# Surrogate-model predictions for materials that may not exist (not calculations)

As2S3 (arsenic trisulfide) [R3c]; ML-HSE06; estimated band gap 2.78 eV
Na2InGeO3N [Pmn2_1]; ML-r2SCAN; mean electron effective mass 0.32 electron masses
graphite/1L-MoSSe (S side down); ML-r2SCAN+rVV10; unrelaxed work of separation 0.33 J/m²
MgHf2Co2Ir2Al (112) [P-4m2]; ML-r2SCAN; surface energy 2.20 J/m²
Sn2P2S6 (tin thiohypodiphosphate) [C2/m]; ML-HSE06; electronic permittivity 7.26
WIr3 contact on AlGaN2(000-1); ML-r2SCAN; interface energy 2.29 J/m²
amorphous Zr88P12 oxynitride with 19% N; ML-r2SCAN with HSE06's shift (remark: a learned potential made the glass; this method failed a lab check); estimated Tauc gap 3.81 eV
SrNi2P2 [I4/mmm]; ML-r2SCAN; resistivity at 300 K 28.7 μΩ cm